Predictions of a model fitted to DFT (not calculations).

According to ML-r2SCAN+rVV10, triclinic Sr7LuSbIr2O13 (P-1) has an isotopically pure average lattice thermal conductivity at 300 K (r2SCAN, BTE) of 3.07 W m-1 K-1.